Surrogate-model predictions

ML-estimated r²SCAN+rVV10 predicts that the SiC(100) [F-43m]/orthorhombic RbO(001) interface has a work of separation of 0.29 J/m2. ML-estimated r²SCAN+rVV10 predicts that R-3m LiPb(11-20) on F-43m AlAs(110) (remark: this method failed a lab check: work of separation) has a work of separation of 0.66 J/m2. ML-estimated r²SCAN+rVV10 gives the rhombohedral MgAl$_2$Se$_4$(0001)/monoclinic LaNbO$_4$(22-1) interface a work of separation of 0.58 J/m2. ML-estimated r²SCAN+rVV10 gives the cubic KMgF$_3$(110)/cubic RbGeI$_3$(100) interface a work of separation of 0.31 J/m2. ML-estimated r²SCAN+rVV10 gives the cubic YPt$_3$(110)/orthorhombic LaRh(010) interface a work of separation of 3.66 J/m2. ML-estimated r²SCAN+rVV10 gives I-4 BAsO4(100) on F-43m YPtSb(110) a work of separation of 1.08 J/m2. ML-estimated r²SCAN+rVV10 predicts that the tetragonal Ti$_5$Se$_4$(110)/orthorhombic W$_2$C(010) interface has a work of separation of 2.72 J/m2. ML-estimated r²SCAN+rVV10 predicts that the cubic LaSe(100)/hexagonal NbAu$_2$(10-10) interface has a work of separation of 2.09 J/m2. ML-estimated r²SCAN+rVV10 gives the hexagonal Pt$_2$B(0001)/stannite Cu$_2$CdGeTe$_4$(001) interface (remark: this method failed a lab check: work of separation) a work of separation of 1.72 J/m2. ML-estimated r²SCAN+rVV10 gives the delafossite PtCoO$_2$(0001)/tetragonal Hf$_3$Te$_2$(001) interface a work of separation of 2.31 J/m2. ML-estimated r²SCAN+rVV10 predicts that Sr(111)/KBr(001) (remark: this method failed a lab check: a work of adhesion's change between two substrates) has a work of separation of 0.22 J/m2. ML-estimated r²SCAN+rVV10 predicts that the α-Ti$_2$Se(100)/face-centered cubic Ag(111) interface has a work of separation of 2.16 J/m2. ML-estimated r²SCAN+rVV10 predicts that the fcc Rh(100)/orthorhombic CrB(111) interface has a work of separation of 5.12 J/m2. ML-estimated r²SCAN+rVV10 predicts that the orthorhombic NiSi(001)/CrB-type NiB(010) interface has a work of separation of 3.06 J/m2. ML-estimated r²SCAN+rVV10 predicts that the β-Mo$_2$N(100)/α-Ga(100) interface has a work of separation of 2.5 J/m2. ML-estimated r²SCAN+rVV10 predicts that the cubic YbHg(110)/brownmillerite-type Ca$_2$Al$_2$O$_5$(010) interface (remark: this method failed a lab check: work of separation) has a work of separation of 1.81 J/m2. ML-estimated r²SCAN+rVV10 predicts that the cubic FeCo(110)/orthorhombic ScSi(111) interface has a work of separation of 3.3 J/m2. ML-estimated r²SCAN+rVV10 predicts that the D022 NbGa$_3$(001)/cubic PdCu$_3$(100) interface has a work of separation of 3.99 J/m2. ML-estimated r²SCAN+rVV10 predicts that the rhombohedral MoB$_2$(01-12)/tetragonal TiAlN$_2$(001) [rock salt (100)] interface has a work of separation of 3.43 J/m2. ML-estimated r²SCAN+rVV10 predicts that the orthorhombic PtSi(011)/tetragonal CoPt(100) interface has a work of separation of 3.43 J/m2. ML-estimated r²SCAN+rVV10 gives Ce(111)/CaZrO$_3$(001) (remark: this method failed a lab check: a work of adhesion's change between two substrates) a work of separation of 1.64 J/m2. ML-estimated r²SCAN+rVV10 gives C2/m NbSb2(001) on I4/mcm TlInSe2(100) (remark: this method failed a lab check: work of separation) a work of separation of 1.26 J/m2. ML-estimated r²SCAN+rVV10 gives the cubic NbN(100)/hexagonal WN(0001) interface a work of separation of 4.35 J/m2. ML-estimated r²SCAN+rVV10 gives the hexagonal Ru(0001)/L12 HfIr$_3$(100) interface a work of separation of 5.51 J/m2.